Surrogate-model predictions for known or invented materials (not simulated directly).

bilayer LaBr2 by ML-r2SCAN+rVV10 (remark: this method failed a lab check) -> energy per unit area required to separate the layers 0.201 J/m2
cobalt boride Co3B [Pnma, #62], B and Co on each other's sites, charge: 0 by ML-r2SCAN -> swap energy ΔE_swap for two nearby atoms 2.37 eV
monolayer HfS2/Al(110) interface by ML-r2SCAN+rVV10 -> energy per unit area to separate the interface into unrelaxed slabs 0.73 J/m2
melt-quenched amorphous (HfO2)0.783(SiO2)0.159(Al2O3)0.058 by ML-r2SCAN+rVV10 (remark: a learned potential made the glass) -> ρ 7.85 g/cm3
MnZn5 [Cmmm], (113) surface by ML-r2SCAN -> work function 4.37 eV
CaBiGaO5 [C2/c], Ca migration by the vacancy mechanism, charge: 2, path: the easiest by ML-HSE06 on a learned potential's paths -> E_m 1.99 eV
BCuSSe [Pna21, #33], vanadium substituting for selenium by ML-r2SCAN+rVV10 with HSE06 band edges (remark: further charges may be stable) -> (0/-) acceptor level above the valence band 1.18 eV
fcc Cu(100) covered by β′-NbRu(101), coincidence cell 2 by ML-r2SCAN+rVV10 (remark: this method failed a lab check) -> work per unit area to separate the interface into two free surfaces 3.81 J/m2
In2Pb2Rh3Se4Y3 [R-3m, #166] by ML-HSE06 -> predicted VBM–CBM gap 0.00 eV
Zn2Mn3O8 [C2/m], at 300 K by ML-r2SCAN+U -> κ_L (isotopically pure) 13.3 W/(m K)
orthorhombic PdP2O6(210) covered by orthorhombic CaZrO3(100) by ML-r2SCAN+rVV10 (remark: this method failed a lab check) -> work per unit area to separate the interface into two free surfaces 1.62 J/m2
barium calcium cerium oxide BaCaCeO4 [Pmc21, #26] by ML-GW (G0W0 from r2SCAN) -> predicted VBM–CBM gap 4.66 eV
melt-quenched amorphous (MgO)0.56(SiO2)0.39(TiO2)0.05 by an ML model of a learned potential -> ρ 2.75 g/cm3
LaSbSrTe [R3m, #160], tungsten substituting for antimony by ML-HSE06 (remark: further charges may be stable) -> (+/0) donor level above the valence band 0.23 eV
CuPd(110)/SrO(110) by ML-r2SCAN+rVV10 with HSE06 band edges -> Schottky barrier Φ_n 2.20 eV
lead bismuth aluminum sulfide Pb2BiAlS5 [Cmc21, #36] by ML-r2SCAN+rVV10 -> isotropic average of the lattice thermal conductivity tensor at 300 K without isotopic disorder (phonon Boltzmann equation, r2SCAN meta-GGA) 0.81 W/(m K)
(10-17)-oriented ordered Ba0.25Ca0.75Se surface [R-3m, #166] by ML-r2SCAN -> ionization energy 4.63 eV
Ti3W2Si3 [P63/mcm], (0001) surface by ML-RPBE -> DFT-RPBE adsorption energy E_ads of H -1.11 eV
Zr3N4 [Pnma], at 300 K by ML-r2SCAN -> κ_L (isotopically pure) 5.0 W/(m K)
(010)-oriented Ge3MoSe6 surface [P2/c, #13] by ML-r2SCAN+rVV10 -> work function 5.11 eV
intermetallic Y3Cu4Zn4 [Immm, #71] by ML-r2SCAN -> predicted VBM–CBM gap 0.00 eV
monolayer Bi2Te3/Cd(0001) interface by ML-r2SCAN+rVV10 with HSE06 band edges (remark: this method failed a lab check) -> Schottky barrier Φ_n -0.80 eV
S in hcp Co at 600 K by ML-r2SCAN -> free energy of solute segregation to grain boundaries -0.95 eV
lanthanum tantalum oxide LaTa3O9 [Pnma, #62], zirconium substituting for lanthanum by ML-HSE06 (remark: further charges may be stable) -> (+/0) donor level above the valence band 4.03 eV